Predictions of a model fitted to DFT for possibly hypothetical materials:

non-crystalline Hf0.75Lu0.16Al0.09O1.295N0.387 by ML-DFT-r2SCAN (remark: a learned potential made the glass) => static dielectric constant 20.1
non-crystalline Ge23As19Sb31Se27 by ML-DFT-r2SCAN (remark: a learned potential made the glass) => static dielectric constant 25.5
non-crystalline (MgO)0.61(HfO2)0.39 by ML-DFT-r2SCAN (remark: a learned potential made the glass) => static dielectric constant 14.6
non-crystalline Si0.84Zr0.16O0.58N0.947 by ML-DFT-r2SCAN (remark: a learned potential made the glass) => static dielectric constant 9.3
non-crystalline (TiO2)0.521(HfO2)0.438(Ta2O5)0.042 by ML-DFT-r2SCAN (remark: a learned potential made the glass) => static dielectric constant 23.6
non-crystalline (TiO2)0.7(BaO)0.3 by ML-DFT-r2SCAN (remark: a learned potential made the glass) => static dielectric constant 20.7
non-crystalline Ge15Sb21Se64 by ML-DFT-r2SCAN (remark: a learned potential made the glass) => static dielectric constant 14.7
non-crystalline (MgO)0.76(ZnO)0.18(SnO2)0.06 by ML-DFT-r2SCAN (remark: a learned potential made the glass) => static dielectric constant 10.9
non-crystalline La0.85Al0.15ON0.333 by ML-DFT-r2SCAN (remark: a learned potential made the glass) => static dielectric constant 26.5
non-crystalline (Ta2O5)0.299(WO3)0.442(GeO2)0.26 by ML-DFT-r2SCAN (remark: a learned potential made the glass) => static dielectric constant 12.5
amorphous Bi57Si36Hf7 oxide by ML-DFT-r2SCAN (remark: a learned potential made the glass) => static dielectric constant 17.2
amorphous Nb64Bi36 oxide by ML-DFT-r2SCAN (remark: a learned potential made the glass) => static dielectric constant 27.7
glassy Sn-Ga-In-Hf-O (cation ratio Sn:Ga:In:Hf = 64:16:12:8) by ML-DFT-r2SCAN (remark: a learned potential made the glass) => static dielectric constant 14.8
non-crystalline (In2O3)0.578(Al2O3)0.147(SnO2)0.276 by ML-DFT-r2SCAN (remark: a learned potential made the glass) => static dielectric constant 14.9
non-crystalline ZrO0.878N0.748 by ML-DFT-r2SCAN (remark: a learned potential made the glass) => static dielectric constant 29.5
non-crystalline Si39N61 (at.%, ρ = 2.854 g/cm³) by ML-DFT-r2SCAN (remark: a learned potential made the glass) => static dielectric constant 8.1
non-crystalline (GeO2)0.55(Nb2O5)0.156(ZrO2)0.2(Ta2O5)0.094 by ML-DFT-r2SCAN (remark: a learned potential made the glass) => static dielectric constant 12.3
non-crystalline (Al2O3)0.372(La2O3)0.178(HfO2)0.264(MgO)0.186 by ML-DFT-r2SCAN (remark: a learned potential made the glass) => static dielectric constant 14.6
non-crystalline Mg29Si31Te14Se26 by ML-DFT-r2SCAN (remark: a learned potential made the glass) => static dielectric constant 11.1
non-crystalline (Al2O3)0.455(Ta2O5)0.33(SiO2)0.214 by ML-DFT-r2SCAN (remark: a learned potential made the glass) => static dielectric constant 10.4
non-crystalline (TeO2)0.519(ZnO)0.238(SiO2)0.162(Sc2O3)0.081 by ML-DFT-r2SCAN (remark: a learned potential made the glass) => static dielectric constant 14.4
non-crystalline Si0.6Ca0.4O0.718N0.588 by ML-DFT-r2SCAN (remark: a learned potential made the glass) => static dielectric constant 10.3
non-crystalline (HfO2)0.67(TiO2)0.22(ZnO)0.11 by ML-DFT-r2SCAN (remark: a learned potential made the glass) => static dielectric constant 20.9
non-crystalline (ZnO)0.699(GeO2)0.208(Ga2O3)0.066(In2O3)0.027 by ML-DFT-r2SCAN (remark: a learned potential made the glass) => static dielectric constant 11.8